Rough figures, taken from calculations and perturbed at random.

Turning to P substituting for Si in plane 2 (site 4, 4 Si neighbors) at the a-Pt0.50Si0.50/Si interface, sample 2, the approximate r2SCAN (VASP, unrelaxed) impurity segregation energy from the bulk amounts to -0.7 eV.
The value we adopt for the approximate r2SCAN (VASP, relaxed) impurity segregation energy from the bulk of Se_Si in the film at the a-Ti0.50Si0.50/Si interface (sample 23, site 11, neighbors: 6 Ti, 3 Si) is about -1.0 eV.
According to approximate HSE06+SOC, the impurity segregation energy from the bulk for the As dopant occupying Si site 3 in plane 1 of an amorphous Ti0.50Si0.50 contact to Si (6 Ti and 2 Si nearest neighbors, sample 11) equals about -0.95 eV.
The approximate r2SCAN (VASP, relaxed) result for the impurity segregation energy from the bulk of B_Si in the film at the a-Ti0.50Si0.50/Si interface (sample 8, site 9, neighbors: 6 Ti, 2 Si) is -1.03 eV.
The approximate r2SCAN (VASP, relaxed, force limit: 0.01) prediction for the impurity segregation energy from the bulk of S_Si in the film at the a-Ti0.50Si0.50/Si interface (sample 7, site 3, neighbors: 7 Ti, 1 Si) is about -2.18 eV.
Result for substitutional P on Si site 3 (1 Ti, 1 Ge and 2 Si neighbors) in plane 1 of the amorphous Ti0.50(Si,Ge)0.50/Si0.5Ge0.5 interface (sample 1), approximate r2SCAN (VASP, relaxed, force limit: 0.01) level, impurity segregation energy from the bulk: -0.8 eV.
The predicted impurity segregation energy from the bulk for the S dopant occupying Ge site 4 in plane 1 of an amorphous Ti0.50Ge0.50 contact to Ge (2 Ti and 3 Ge nearest neighbors, sample 3), using approximate r2SCAN (VASP, relaxed), is about -1.94 eV.
Note on the Sb dopant occupying Si site 2 in plane 1 of an amorphous Ti0.50Si0.50 contact to Si (2 Ti and 2 Si nearest neighbors, sample 10): impurity segregation energy from the bulk with approximate r2SCAN (VASP, relaxed) is -1.53 eV.
For the impurity segregation energy from the bulk of P for Si in plane 4 (site 7, with 4 Si as neighbours) at a contact of amorphous Ti0.50Si0.50 on Si, wide sample 5, approximate r2SCAN (VASP, relaxed) yields -0.29 eV.
We consider As replacing Ge at site 2 of an amorphous Ti0.62(Si,Ge)0.38 film in contact with Si0.5Ge0.5 (sample 2, coordination: 4 Ti, 1 Ge, 1 Si), for which the approximate HSE06+SOC impurity segregation energy from the bulk is -1.48 eV.
Q: What is the approximate r2SCAN (Ansatz, unrelaxed, k points: 4) impurity segregation energy from the bulk for the B dopant occupying Si site 2 in plane 1 of an amorphous Zr0.50Si0.50 contact to Si (1 Zr and 3 Si nearest neighbors, sample 3)? A: -0.64 eV.
Note on the Sb dopant occupying Si site 4 in plane 2 of an amorphous Ti0.50Si0.50 contact to Si (3 Ti and 2 Si nearest neighbors, sample 11): impurity segregation energy from the bulk with approximate HSE06+SOC is about -1.50 eV.
For the impurity segregation energy from the bulk of substitutional B on Si site 1 of plane 3, with 4 Si nearest neighbors, in wide sample 1 of an amorphous Ti0.50Si0.50 contact to Si, approximate r2SCAN (VASP, unrelaxed) yields -1.01 eV.
